A fitted model's guesses for real and hypothetical materials (not calculations)

Q: What does ML-DFT-HSE06 give for a (110) slab of CaCe2Se4 (I-42d, #122) (from the bulk band edges)?
A: The VBM depth below vacuum is 5.16 eV.

Q: What does ML-r²SCAN+rVV10 give for a (001) slab of AgSiTe2 (P4_32_12, #96) (from the bulk band edges)?
A: The VBM depth below vacuum is 5.20 eV.

Task: estimate the ML-DFT-HSE06 result for a (111) slab of Na2BeSi2O6 (Fdd2, #43) (from the bulk band edges).
Answer: VBM depth below vacuum 7.44 eV

Task: estimate the ML-r²SCAN+U result for a (101) slab of Sn2CoSi2O7 (P-42_1m, #113) (from the bulk band edges).
Answer: VBM depth below vacuum 5.83 eV

Task: estimate the ML-DFT-HSE06 result for a (211) slab of NaLi2TaO4 (I-42m, #121) (from the bulk band edges).
Answer: VBM depth below vacuum 7.32 eV

Q: What does ML-DFT-HSE06 give for the (102) surface of TmLa2O4Br (P4/mmm) (from the bulk band edges) (remark: 4f levels left out)?
A: The VBM depth below vacuum is 5.99 eV.

Q: What does ML-DFT-HSE06 give for a (010) slab of Hg2MgTe3 (Cmc2_1, #36) (from the bulk band edges)?
A: The VBM depth below vacuum is 5.67 eV.

Q: What does ML-DFT-r2SCAN give for a (001) slab of CuCa(SeO4)2 (P2_1/c, #14) (from the bulk band edges)?
A: The VBM depth below vacuum is 8.04 eV.

Task: estimate the ML-DFT-r2SCAN result for a (001) slab of PrWO4Br (P-1, #2) (from the bulk band edges) (remark: 4f levels left out).
Answer: VBM depth below vacuum 7.78 eV

Task: estimate the ML-DFT-r2SCAN result for a (010) slab of Ba2Nb6O15(SO3)2 (P-1, #2) (from the bulk band edges).
Answer: VBM depth below vacuum 6.25 eV

Task: estimate the ML-DFT-r2SCAN result for a (210) slab of SiO(SO3) (Pnma, #62) (from the bulk band edges).
Answer: VBM depth below vacuum 8.36 eV

Q: What does ML-DFT-HSE06 give for a (11-1) slab of Ba3NpPu2O9 (C2/m, #12) (from the bulk band edges)?
A: The VBM depth below vacuum is 3.75 eV.

Task: estimate the ML-DFT-HSE06 result for a (001) slab of Cs3GaP2 (P2_1/c, #14) (from the bulk band edges).
Answer: VBM depth below vacuum 2.32 eV

Task: estimate the ML-r²SCAN+U result for a (101) slab of MnSF3 (P2_12_12_1, #19) (from the bulk band edges).
Answer: VBM depth below vacuum 6.71 eV

Q: What does ML-DFT-r2SCAN give for the (110) surface of GdVO4 (I41/amd) (from the bulk band edges)?
A: The VBM depth below vacuum is 8.12 eV.

Task: estimate the ML-DFT-r2SCAN result for a (010) slab of La2Hf2O7 (Cmc2_1, #36) (from the bulk band edges).
Answer: VBM depth below vacuum 6.70 eV

Q: What does ML-DFT-HSE06 give for a (111) slab of MgVP2O7 (I4/mcm, #140) (from the bulk band edges)?
A: The VBM depth below vacuum is 5.21 eV.

Task: estimate the ML-DFT-r2SCAN result for a (210) slab of TlAuS (Cmce, #64) (from the bulk band edges).
Answer: VBM depth below vacuum 4.80 eV

Task: estimate the ML-r²SCAN+rVV10 result for the (10-12) surface of Cs2Te2 (P63/mmc) (from the bulk band edges).
Answer: VBM depth below vacuum 3.41 eV

Q: What does ML-DFT-HSE06 give for a (2-1-14) slab of NaCdZn2(BO3)2F (P-31c, #163) (from the bulk band edges)?
A: The VBM depth below vacuum is 7.45 eV.

Q: What does ML-r²SCAN+rVV10 give for a (100) slab of Mg3Zn2TeSe4 (Imm2, #44) (from the bulk band edges)?
A: The VBM depth below vacuum is 5.72 eV.

Task: estimate the ML-DFT-r2SCAN result for a (11-20) slab of SrPa2O6 (P-3m1, #164) (from the bulk band edges).
Answer: VBM depth below vacuum 5.89 eV

Task: estimate the ML-DFT-r2SCAN result for a (010) slab of Bi2Si2O7 (C2/m, #12) (from the bulk band edges).
Answer: VBM depth below vacuum 5.53 eV

Task: estimate the ML-r²SCAN+rVV10 result for a (01-1) slab of CrNb6O8(SO4)2 (P-1, #2) (from the bulk band edges).
Answer: VBM depth below vacuum 5.95 eV